Q: What does ML-r2SCAN give for the amorphous HfO2/crystalline Ta3Mo interface (remark: a learned potential made the glass)?
A: The unrelaxed work of separation is 3.22 J/m².

Q: What does ML-r2SCAN give for NbZr2ScC4 (space group R-3m)?
A: The predicted E_gap is 0.00 eV.

Task: estimate the ML-r2SCAN result for glassy 63MgO–10.5Sc2O3–19.9SiO2–6.6SrO (mol%) (remark: a learned potential made the glass).
Answer: formation energy -3.08 eV atom⁻¹

Q: What does ML-r2SCAN give for NbCd2Y3Sb6 (space group C2/m)?
A: The bulk modulus B is 64 GPa.

Q: What does ML-r2SCAN give for a pair of Cs_Ca and Ca_Cs antisite defects in Bi2CdCaCs2 (space group P-4m2) (charge: 0)?
A: The energy cost of swapping two nearby atoms is 1.38 eV.

Task: estimate the ML-r2SCAN result for the (011) Rh2PtNiAlMg surface (space group Imma).
Answer: work function φ 4.15 eV

Task: estimate the ML-r2SCAN result for MnRu on amorphous HfO2 with 7 O/nm² between them (remark: a learned potential made the glass).
Answer: unrelaxed work of separation 2.36 J/m²

Task: estimate the ML-r2SCAN result for the (001) Au9Ti2Tm surface (space group P4/mmm).
Answer: r2SCAN-calculated hydrogen adsorption energy ΔE_H -0.05 eV